A fitted model's guesses for materials that may not exist

the monolayer ZrS3/Pd(111) interface was studied in ML-r2SCAN+rVV10 with HSE06 band edges (remark: this method failed a lab check), where its n-type SBH equals 0.43 eV.